Estimated by a model fitted to DFT

compound; method; remark; interface separation energy [J/m²]
Ni3N(0001)/Bi4Te3(10-14) interface; ML-r2SCAN+rVV10; this method failed a lab check: work of separation; 2.35